Surrogate-model predictions

Crystal & Symmetry & System & Theory & Migration barrier [eV] \\
\hline
β-Ga₂O₃ & C2/m, monoclinic & V_Ga-mediated Lu_Ga diffusion, charge state -3 & surrogate r²SCAN & 2.12 \\
corundum Al₂O₃ & R-3c, rhombohedral & antimony hopping between interstitial positions, charge state +1 & surrogate HSE06 & 1.96 \\
wurtzite ZnO & P6₃mc, hexagonal & molybdenum hopping between interstitial positions, charge state +1 & ML-r²SCAN & 0.88 \\
orthorhombic Si₂N₂O & Cmc2₁, orthorhombic & zirconium hopping between interstitial positions, charge state +4 & ML-estimated r²SCAN & 1.49 \\
LaAlO3 & R-3c & Cd migration by the interstitial mechanism, rhombohedral, charge 0 & estimated r²SCAN & 1.09 \\
Nb & Im-3m & H migration by the vacancy mechanism, bcc, on Nb's site, paired with a vacancy of Nb & estimated r²SCAN & 0.77 \\
4H-SiC & P6₃mc, hexagonal & V_C-mediated Bi_C diffusion, charge state -1 & ML-r²SCAN & 4.9 \\
diamond-cubic Ge & Fd-3m, cubic & tungsten hopping between interstitial positions, charge state +2 & ML-estimated r²SCAN & 1.07 \\
fluorite-type CaF₂ & Fm-3m, cubic & vanadium hopping between interstitial positions, charge state +3 & ML-r²SCAN & 2.06 \\
polar orthorhombic HfO₂ & Pca2₁, orthorhombic & nickel hopping between interstitial positions, charge state +3 & ML-predicted HSE06 & 2.85 \\
CdTe & F-43m & S migration by the interstitial mechanism, zinc-blende, charge 0 & ML-HSE06 & 0.63 \\
SnO2 & P42/mnm & Pd migration by the interstitial mechanism, rutile, charge 0 & surrogate r²SCAN & 0.35 \\
diamond-cubic Si & Fd-3m, cubic & chlorine hopping between interstitial positions, charge state -1 & ML-predicted r²SCAN & 1.11 \\
zinc-blende AlAs & F-43m, cubic & molybdenum hopping between interstitial positions, charge state +1 & ML-r²SCAN & 1.34 \\
GaP & F-43m & Se migration by the vacancy mechanism, zinc-blende, on P's site, paired with a vacancy of P, charge -2 & ML-r²SCAN & 3.05 \\
zinc-blende ZnSe & F-43m, cubic & ruthenium hopping between interstitial positions, charge state +1 & ML-estimated r²SCAN & 0.62 \\
bulk 2H-WSe₂ & P6₃/mmc, hexagonal & molybdenum hopping between interstitial positions, charge state +1 & ML-estimated HSE06 & 1.4 \\
rhombohedral YOF & R-3m, rhombohedral & zirconium hopping between interstitial positions, charge state +2 & surrogate r²SCAN & 2.08 \\
tetragonal SrTiO₃ & I4/mcm, tetragonal & nickel hopping between interstitial positions, charge state +4 & surrogate r²SCAN & 2.21 \\
bulk 2H-WS₂ & P6₃/mmc, hexagonal & chromium hopping between interstitial positions, charge state +3 & surrogate HSE06 & 1.24 \\
monoclinic ZrO₂ & P2₁/c, monoclinic & antimony hopping between interstitial positions, charge state +3 & ML-predicted HSE06 & 2.38 \\
HfSiO4 & I41/amd & Ag migration by the interstitial mechanism, zircon-type, charge +2 & estimated r²SCAN & 0.3 \\
zinc-blende BAs & F-43m, cubic & silver hopping between interstitial positions, charge state 0 & ML-r²SCAN & 1.08 \\
Y2O3 & Ia-3 & Pd migration by the interstitial mechanism, bixbyite, charge +4 & surrogate HSE06 & 1.96 \\
β-Si₃N₄ & P6₃/m, hexagonal & carbon hopping between interstitial positions, charge state +2 & ML-HSE06 & 1.07 \\
wurtzite BeO & P6₃mc, hexagonal & strontium hopping between interstitial positions, charge state +2 & estimated r²SCAN & 1.7 \\
rutile GeO₂ & P4₂/mnm, tetragonal & iron hopping between interstitial positions, charge state +3 & surrogate r²SCAN & 0.77 \\
wurtzite AlN & P6₃mc, hexagonal & helium hopping between interstitial positions, charge state +2 & ML-r²SCAN & 1.75 \\
α-quartz SiO₂ & P3₂21, trigonal & V_O-mediated P_O diffusion, charge state +1 & surrogate r²SCAN & 3.94 \\
orthorhombic YF₃ & Pnma, orthorhombic & cadmium hopping between interstitial positions, charge state 0 & estimated HSE06 & 0.59 \\
cuprite Cu₂O & Pn-3m, cubic & silicon hopping between interstitial positions, charge state +4 & ML-r²SCAN & 1.08 \\
InP & F-43m & H migration by the interstitial mechanism, zinc-blende, charge -1 & estimated r²SCAN & 1.17 \\